Learned estimates of DFT results for known or invented materials.

* orthorhombic TaTiDyO6 (Pna2_1): ML-HSE06 (remark: without LO-TO splitting) maximum zone-center phonon frequency (no LO-TO splitting) 876 cm⁻¹
* Zn0.4375Mg0.5625S0.5625Se0.4375/InxAl1−xP (x = 0.125) heterostructure, coherently strained to (001)-oriented In0.25Al0.75As: ML-HSE06 + SOC (remark: this method failed a lab check) barrier height for holes going from Zn0.4375Mg0.5625S0.5625Se0.4375 to In0.125Al0.875P -0.97 eV